Machine-learning estimates, not calculations

At the ML-predicted HSE06 level, a complex of an interstitial Co atom and the Cl_i defect at nearest-neighbour separation in monoclinic ZrO2 shows a binding energy (positive if they attract) (Cl_i(-1) + Co_i(-1) → Cl_i–Co_i(-2)) of 0.36 eV.
According to estimated HSE06, a Co atom at an interstitial site next to a Ni interstitial in diamond cubic Si (Fd-3m) has a binding energy at E_F = the valence band's top of 0.11 eV.
At the ML-predicted HSE06 level, an interstitial N atom with one Sc atom in place of a host Ga atom as its nearest neighbour in wurtzite GaN (P63mc) shows a binding energy (positive if they attract) (Sc_Ga(0) + N_i(+1) → Sc_Ga–N_i(+1)) of 0.21 eV.
At the surrogate HSE06 level, a vacancy on the In sublattice and a vacancy left by a missing Zn atom side by side in InGaZnO4 (P2/m) (an ordered alloy) shows a binding energy with pair and constituents neutral of 1.17 eV.
At the ML-estimated HSE06 level, a single Si atom replacing Hf adjacent to an extra Cr atom between lattice sites in monoclinic HfO2 (P21/c) shows a defect-pair binding energy for Si_Hf(0) + Cr_i(+4) → Si_Hf–Cr_i(+4) of 1.79 eV.
At the estimated HSE06 level, the first-neighbour pair formed by Hf substituting for Ga and an extra K atom between lattice sites in β-Ga2O3 (C2/m) shows a binding energy of the +2 complex of -0.34 eV.
According to surrogate HSE06, a nearest-neighbor pair of a missing aluminum atom and bromine on the oxygen site in α-Al2O3 has a complex binding energy with E_F at the conduction band's bottom of 1.72 eV.
At the surrogate HSE06 level, Li on the La site beside C at a La site in hexagonal La2O3 (P-3m1) shows a binding energy of the +1 complex of 1.01 eV.
At the surrogate HSE06 level, a P_La substitution paired with substitutional Si on the Al sublattice in rhombohedral LaAlO3 (R-3c) shows a binding energy (positive if they attract) (P_La(0) + Si_Al(+1) → P_La–Si_Al(+1)) of 0.26 eV.
According to ML-HSE06, an aluminum atom at an interstitial site paired with a nitrogen interstitial in wurtzite AlN has a binding energy (positive if they attract) (Al_i(+3) + N_i(-1) → Al_i–N_i(+2)) of 3.86 eV.
At the ML-estimated HSE06 level, a nearest-neighbor pair of a Co interstitial and F in place of one N atom in cubic BN shows a binding energy when E_F lies at the valence band's top of -3.34 eV.
At the surrogate HSE06 level, a nearest-neighbor pair of substitutional K on the Ti sublattice and F substituting for O in anatase TiO2 shows a stabilization energy of the pair in F_O(+1) + K_Ti(-1) → F_O–K_Ti(0) of 0.65 eV.
According to ML-HSE06, the P_Si-Sb_C complex in 3C-SiC (F-43m) has a binding energy (positive if they attract) (P_Si(+1) + Sb_C(+1) + 2 e⁻ → P_Si–Sb_C(0)) of -0.01 eV.
According to surrogate HSE06, the K_Hf-Ti_Hf pair in HfSiO4 (I41/amd) has a stabilization energy of the pair in K_Hf(+1) + Ti_Hf(0) → K_Hf–Ti_Hf(+1) of 0.59 eV.
According to ML-predicted HSE06, Mg on Mo's site next to Ta on Mo's site in bulk 2H-MoS2 has a pair binding energy (Mg_Mo(-2) + Ta_Mo(-1) → Mg_Mo–Ta_Mo(-3)) of -0.93 eV.
According to surrogate HSE06, Ga on the O site paired with a Mo_In substitution in bixbyite In2O3 has a binding energy (positive if they attract) (Ga_O(+3) + Mo_In(+3) → Ga_O–Mo_In(+6)) of -2.15 eV.
At the ML-estimated HSE06 level, the 1NN complex of substitutional Y on the Zr site with the Cl_i defect in ZrSiO4 (I41/amd) shows a complex binding energy, Y_Zr(-1) + Cl_i(+2) → Y_Zr–Cl_i(+1) of 1.2 eV.
According to estimated HSE06, the La_Ga-V_Ga complex in zinc-blende GaSb (F-43m) has a binding energy (positive if they attract) (La_Ga(0) + v_Ga(-1) → La_Ga–v_Ga(-1)) of 0.54 eV.
At the ML-HSE06 level, germanium substituting for calcium paired with hafnium on the calcium site in fluorite CaF2 shows a binding energy of the -3 complex of 1.02 eV.
According to ML-HSE06, interstitial H next to interstitial K in alpha-quartz SiO2 (P3221) has a stabilization energy of the pair in H_i(-1) + K_i(-1) → H_i–K_i(-2) of -0.38 eV.
According to ML-HSE06, Ga at an O site paired with interstitial Ni in ceria (CeO2) (Fm-3m) has a binding energy (positive if they attract) (Ga_O(+1) + Ni_i(+2) → Ga_O–Ni_i(+3)) of 0.6 eV.
At the ML-predicted HSE06 level, the nearest-neighbour configuration of Mg at a site normally held by Hf and Mg on the Zr sublattice in HfZrO4 (Pc) (an ordered alloy) shows a binding energy of the pair in charge state 0 of 1.54 eV.
According to ML-predicted HSE06, a complex of the Mg vacancy and interstitial F in B1 MgO has a neutral binding energy of 2.83 eV.
According to surrogate HSE06, the Ca_Ga-Se_As complex in ZB GaAs has a Fermi-level-dependent binding energy at mid-gap of 0.66 eV.